Surrogate-model predictions

Calculations on the Pm-3m ThRh3(100)/Fm-3m LaS(100) interface with ML-predicted r2SCAN+rVV10 yield an ideal work of separation of 2.97 J/m^2.
Calculations on Pm-3m TbZn(100) on Pnma BaCu2S2(101) with ML-predicted r2SCAN+rVV10 (remark: this method failed a lab check: work of separation) yield an ideal work of separation of 2.47 J/m^2.
Calculations on Pnma SrRuO3(100) on Fm-3m Al(110) with ML-predicted r2SCAN+rVV10 yield an ideal work of separation of 2.83 J/m^2.
With ML-predicted r2SCAN+rVV10, we obtain for the C2/m Gd3BiO3(20-1)/P6_3/mmc YSF(0001) interface an ideal work of separation of 1.62 J/m^2.
Calculations on the F-43m NiMnSb(110)/Fm-3m Ag(111) interface with ML-predicted r2SCAN+rVV10 yield an ideal work of separation of 1.89 J/m^2.
Calculations on the P4_2/mnm RuO2(101)/I4_1/amd Mo2N(100) interface with ML-predicted r2SCAN+rVV10 yield an ideal work of separation of 2.91 J/m^2.
With ML-predicted r2SCAN+rVV10, we obtain for the P-3m1 ZrTe2(0001)/I4/mmm Hf3Te2(001) interface an ideal work of separation of 0.33 J/m^2.
With ML-predicted r2SCAN+rVV10, we obtain for the P4/mmm CoPt(100)/Pnma TiB(210) interface an ideal work of separation of 4.69 J/m^2.
With ML-predicted r2SCAN+rVV10, we obtain for the P6_3/mmc PtSn(10-10)/Fm-3m TbAs(100) interface an ideal work of separation of 1.16 J/m^2.
Calculations on the F-43m ZnS(110)/P-3m1 Ag2BaS2(0001) interface with ML-predicted r2SCAN+rVV10 yield an ideal work of separation of 0.58 J/m^2.
With ML-predicted r2SCAN+rVV10, we obtain for Pm-3m CuAu3(100) on P6/mmm MgB2(10-11) an ideal work of separation of 2.73 J/m^2.
With ML-predicted r2SCAN+rVV10, we obtain for the Fm-3m TiC(100)/P4_2/mnm RuO2(101) interface an ideal work of separation of 2.05 J/m^2.
With ML-predicted r2SCAN+rVV10, we obtain for the Pm-3m AuZn(110)/P6_3mc BeO(11-20) interface (remark: this method failed a lab check: work of separation) an ideal work of separation of 0.55 J/m^2.
Calculations on Pm-3m TmAu(111) on P4/mmm TaRu(110) with ML-predicted r2SCAN+rVV10 yield an ideal work of separation of 3.27 J/m^2.
With ML-predicted r2SCAN+rVV10, we obtain for the I4/mmm NbGa3(001)/Fm-3m BaO(100) interface (remark: this method failed a lab check: work of separation) an ideal work of separation of 1.31 J/m^2.
With ML-predicted r2SCAN+rVV10, we obtain for a film of Al(001) on NbC(001) (rock salt structure) (remark: this method has passed no lab check, and failed one on pairs that react) an ideal work of separation of 1.7 J/m^2.